Properties predicted by machine learning for materials that may not exist.

We ran ML-DFT (r2SCAN) on Pb2Hg4O(BrO3)6 [Fd-3m] and found that its electron effective mass is 1.53 m_e.

We ran ML-DFT (r2SCAN) on the BaSrSbIrO6(110) surface [F-43m] and found that its work function is 4.96 eV.

We ran ML-r2SCAN+rVV10 on As7Se11 [P-3m1] and found that its shear modulus is 17.5 GPa.

We ran ML-DFT (r2SCAN) on Ba2SrIn2O6 [I4/mmm] and found that its electronic permittivity is 4.09.

When MgCoV(PO4)2F2 [P1] is calculated with ML-r2SCAN+U, the estimated band gap is 1.33 eV.

When the NiScPt(011) surface [Cmcm] is calculated with ML-r2SCAN+rVV10, the surface energy is 2.00 J/m2.

When the BaBiBS4(001) surface [C2/m] (from the bulk band edges) is calculated with ML-hybrid DFT (HSE06), the ionization potential is 5.94 eV.

When a tellurium antisite on the cadmium site in ordered Mg0.5Cd0.5Te [R3m] is calculated with ML-hybrid DFT (HSE06) (remark: further charges may be stable), the transition level above valence band (+1/0) is 0.63 eV.

When SrMgO2 [P4/mmm] is calculated with ML-DFT (r2SCAN), the mean lattice thermal conductivity with one isotope of each element at 300 K by the Boltzmann equation in r2SCAN is 5.6 W/(m K).

When Na2ZrSi2Sn2O11 [Pca21] is calculated with ML-DFT (r2SCAN), the electron effective mass is 0.49 m_e.

We ran ML-r2SCAN+rVV10 on a Pm-3m LaAlO3(110)/Pbcn Rh2O3(100) stack (remark: this method failed a lab check) and found that its work of separation is 2.13 J/m².

We ran ML-hybrid DFT (HSE06) on the BaMgWO5(001) surface [P-1] (from the bulk band edges) and found that its ionization potential is 6.46 eV.

When K vacancy in C14H11KO4 [C2/c] (in the growth that favours it most) is calculated with ML-r2SCAN with HSE06 band edges (remark: further charges may be stable), the formation energy with Fermi level in mid gap is 1.22 eV.

We ran ML-DFT (r2SCAN) on La4CoCu [P21/m] and found that its bulk modulus is 34.4 GPa.

When Zr5Pb3O [P63/mcm] is calculated with ML-DFT (PBEsol), the estimated band gap is 0.00 eV.

When yttrium incorporated on the aluminum sublattice in half-Heusler LiAlSi (optimal growth conditions for forming the defect) is calculated with ML-r2SCAN with HSE06 band edges (remark: further charges may be stable), the formation energy with Fermi level in mid gap is 2.08 eV.